Machine-learning estimates, not calculations

crystal & space group & system & method & remark & result \\
\hline
monoclinic hafnium(IV) oxide & No. 14 & N-Cu pair (NO–CuHf) & ML-predicted DFT-HSE06 & shallow levels aren't counted & trap level E$_{t}$ − E$_{v}$ (2+/+) 1.8 eV \\
monoclinic hafnium zirconate & No. 7 & Re-B pair (ReHf–BHf), alloy in an ordered configuration & surrogate DFT-HSE06 & shallow levels aren't counted & trap level E$_{t}$ − E$_{v}$ (4+/3+) 0.35 eV \\
bixbyite diindium trioxide & No. 206 & vacancy-Ca pair (VIn–CaIn) & estimated DFT-HSE06 & shallow levels aren't counted & trap level E$_{t}$ − E$_{v}$ (-/4-) 2.59 eV \\
monoclinic indium gallium zinc oxide & No. 10 & Ti-Be pair (TiIn–BeGa), alloy in an ordered configuration & estimated DFT-HSE06 & shallow levels aren't counted & trap level E$_{t}$ − E$_{v}$ (+/0) 0.48 eV \\
α-aluminum(III) oxide & No. 167 & Na-Zr pair (Na$_{i}$–Zr$_{Al}$) & ML-estimated DFT-HSE06 & shallow levels aren't counted & trap level E$_{t}$ − E$_{v}$ (2+/+) 5.56 eV \\
diamond cubic Si & Fd-3m & P on Si's site next to interstitial K & estimated DFT-HSE06 & shallow levels aren't counted & trap level E$_{t}$ − E$_{v}$ (2+/0) 0.88 eV \\
sinoite (disilicon dinitride oxide) & - & B-As pair (BSi–AsO) & surrogate DFT-HSE06 & shallow levels aren't counted & trap level E$_{t}$ − E$_{v}$ (+/0) 1.75 eV \\
gallium mononitride & - & C-O pair (C$_{i}$–O$_{N}$) & surrogate DFT-HSE06 & shallow levels aren't counted & trap level E$_{t}$ − E$_{v}$ (2+/+) 1 eV \\
monoclinic zirconium(IV) oxide & - & vacancy-Lu pair (VZr–LuZr) & ML-predicted DFT-HSE06 & shallow levels aren't counted & trap level E$_{t}$ − E$_{v}$ (-/3-) 2.16 eV \\
4H-carborundum & No. 186 & complex formed by Cr at an interstitial site and vanadium incorporated on the Si sublattice & surrogate DFT-HSE06 & shallow levels aren't counted & trap level E$_{t}$ − E$_{v}$ (0/-) 2.83 eV \\
alpha-quartz silicon(IV) oxide & - & Y-B pair (YSi–BSi) & estimated DFT-HSE06 & shallow levels aren't counted & trap level E$_{t}$ − E$_{v}$ (0/-) 2.24 eV \\
beta-trisilicon tetranitride & No. 176 & Sn-Sn pair (SnSi–SnSi) & surrogate DFT-HSE06 & shallow levels aren't counted & trap level E$_{t}$ − E$_{v}$ (2-/4-) 4.98 eV \\
wurtzite AlN & P63mc & Sc on Al's site next to interstitial Mn & ML-predicted DFT-HSE06 & shallow levels aren't counted & trap level E$_{t}$ − E$_{v}$ (3+/2+) 0.66 eV \\
α-quartz germanium(IV) oxide & - & Te-Ba pair (TeO–BaGe) & ML-estimated DFT-HSE06 & shallow levels aren't counted & trap level E$_{t}$ − E$_{v}$ (-/2-) 3.95 eV \\
zinc-blende SiGe & - & Fe-Au pair (Fe$_{i}$–Au$_{Ge}$), alloy in an ordered configuration & ML-DFT-HSE06 & shallow levels aren't counted & trap level E$_{t}$ − E$_{v}$ (0/-) 0.57 eV \\
cubic carbon & No. 227 & vacancy-B pair (VC–BC) & ML-estimated DFT-HSE06 & shallow levels aren't counted & trap level E$_{t}$ − E$_{v}$ (+/0) 0.94 eV \\
rutile tin(IV) oxide & No. 136 & Ti-S pair (TiSn–SO) & estimated DFT-HSE06 & shallow levels aren't counted & trap level E$_{t}$ − E$_{v}$ (6+/4+) 0.61 eV \\
β-gallium sesquioxide & - & Re-C pair (ReGa–CO) & estimated DFT-HSE06 & shallow levels aren't counted & trap level E$_{t}$ − E$_{v}$ (4+/2+) 1.47 eV \\
hexagonal lanthanum sesquioxide & No. 164 & Ge-As pair (GeLa–AsO) & ML-predicted DFT-HSE06 & shallow levels aren't counted & trap level E$_{t}$ − E$_{v}$ (4+/2+) 2.1 eV \\
zinc telluride & - & Ni-La pair (Ni$_{i}$–La$_{Zn}$) & estimated DFT-HSE06 & shallow levels aren't counted & trap level E$_{t}$ − E$_{v}$ (2+/+) 0.2 eV \\
rhombohedral perovskite lanthanum aluminium oxide & - & Cu-Sc pair (Cu$_{i}$–Sc$_{La}$) & ML-DFT-HSE06 & shallow levels aren't counted & trap level E$_{t}$ − E$_{v}$ (+/-) 4.93 eV \\
zinc monoxide & - & Te-F pair (TeO–FO) & ML-predicted DFT-HSE06 & shallow levels aren't counted & trap level E$_{t}$ − E$_{v}$ (2+/+) 0.09 eV \\
zinc-blende GaAs & F-43m & C on Ga's site next to Mo on Ga's site & ML-estimated DFT-HSE06 & shallow levels aren't counted & trap level E$_{t}$ − E$_{v}$ (+/0) 0.86 eV \\